{"formula": "CuWO₄", "sg": "P1̄", "xc": "ML-r2SCAN shifted to the HSE06 gap", "n at 589 nm": 2.2}